# Properties predicted by machine learning (not first-principles results)

## orthorhombic HfCoGe (Pnma)
ML-r2SCAN results
electrical resistivity times electron MFP: 32.6 ×10⁻¹⁶ Ω m²

## tetragonal RuOAs2 (P4/nmm)
ML-r2SCAN results
electrical resistivity times electron MFP: 25.5 ×10⁻¹⁶ Ω m²

## triclinic Ca16NbIrPt4 (P1)
ML-r2SCAN results
electrical resistivity times electron MFP: 48.8 ×10⁻¹⁶ Ω m²

## cubic La28Zn8Ni7 (F-43m)
ML-r2SCAN results
electrical resistivity times electron MFP: 43.9 ×10⁻¹⁶ Ω m²